# A fitted model's guesses for materials that may not exist

When Al16SnSi7Se8 (space group P1) is calculated with ML-DFT (r2SCAN), the formation energy per atom is -0.4 eV/atom.
We ran ML-r²SCAN, quasi-harmonic to first order on Nb4Co4Ge7 (space group Imm2) and found that its mean linear thermal expansion coefficient at 300 K from r2SCAN is 9 ppm/°C.
When barium disilicide (space group P21/m, No. 11) (absolute temperature 300 K) is calculated with ML-DFT (r2SCAN), the lattice thermal conductivity κ_l in the absence of isotopic disorder is 1.5 W m-1 K-1.
We ran ML-DFT (r2SCAN) on LiSrGaF6 (space group P-31c, No. 163) and found that its incompressibility is 63 GPa.
When Y3Si5 on AlN(0001) is calculated with ML-r²SCAN with HSE06 band edges (remark: this method failed a lab check), the electron barrier height is 2.4 eV.
When bilayer TiNbSe4 is calculated with ML-r²SCAN+rVV10 (remark: this method failed a lab check), the work of separation W_sep is 0.36 J/m².
We ran ML-DFT (r2SCAN) on Rh3PtAl4 (space group P4/mmm, No. 123) and found that its resistivity ρ at 300 K is 9 micro-ohm cm.
When non-crystalline Si0.65Ta0.31Ti0.04O2.155 is calculated with ML-DFT (r2SCAN) (remark: a learned potential made the glass), the predicted E_g (with band tails) is 4.0 eV.
We ran ML-r²SCAN+rVV10 on non-crystalline Si0.37La0.29Al0.18Y0.16O1.685 (remark: a learned potential made the glass) and found that its tensile modulus is 87 GPa.
We ran ML-DFT (r2SCAN) on non-crystalline Sc0.58Si0.37Sr0.05O1.66 (remark: a learned potential made the glass) and found that its ΔE_f is -3.4 eV/atom.
When amorphous Sr59Sc41 oxide is calculated with ML-r²SCAN+rVV10 (remark: a learned potential made the glass), the energy of formation is -3.3 eV/atom.
We ran ML-r²SCAN, quasi-harmonic to first order on Ti6Ni9Ge16Ir18W4 (space group P41, No. 76) and found that its mean linear thermal expansion coefficient at 300 K from r2SCAN is 7 ppm/°C.
When a (2 0 1)-oriented surface of YCF (space group C2/m, No. 12) is calculated with ML-DFT (r2SCAN), the E_surf is 0.7 J/m².
We ran ML-DFT (r2SCAN) on a neutral Be monovacancy (V_Be) in CsBeCr5Se6S3 (space group C2/m, No. 12) (Be-rich) and found that its formation energy is 2.7 eV.
When Al32Ge16Te15Po (space group P-4, No. 81) is calculated with ML-HSEsol, the predicted band gap is 1.5 eV.
We ran ML-r²SCAN+rVV10 on non-crystalline Se44Si22Sn34 (remark: a learned potential made the glass) and found that its ρ is 4.6 g/cm^3.
When tetragonal ZrH2(112) deposited on trigonal CaO2H2(0001) is calculated with ML-r²SCAN+rVV10 with HSE06 band edges (remark: this method failed a lab check), the electron barrier height is 1.1 eV.
When non-crystalline Mg0.51Si0.45Ti0.04O1.49 is calculated with an ML model of a learned potential, the ρ is 2.7 g/cm^3.
When the β-Ga2O3/β-Al0.75In0.5Ga0.75O3 interface on a (010) β-In2O3 substrate is calculated with an ML model of a dielectric-dependent hybrid+SOC (remark: this method failed a lab check), the VBO (β-Ga2O3 − β-Al0.75In0.5Ga0.75O3) is 0.1 eV.
We ran ML-DFT (r2SCAN) on SnIn2Al2 (space group P4/mbm) and found that its unscreened plasma frequency is 8.0 eV.
We ran ML-hybrid DFT (HSE06) on monosodium phosphate (space group P2/c, No. 13) and found that its predicted band gap is 7.4 eV.
When the Hg0.5Zn0.375Mg0.125S/AlxGa1−xAs (x = 0.4375) interface on a (001) AlAs0.9375P0.0625 substrate is calculated with ML-HSE06+SOC (remark: this method failed a lab check), the CBO (Al0.4375Ga0.5625As − Hg0.5Zn0.375Mg0.125S) is 1.2 eV.
We ran ML-r²SCAN+rVV10 on Sr2MnTeSe2 (space group Pnma, No. 62) (remark: without LO-TO splitting) and found that its top zone-centre optical mode is 235 cm^-1.
We ran ML-DFT (r2SCAN) on BaAlNi (space group P21212) and found that its α_V/3 at 300 K is 15 ppm/°C.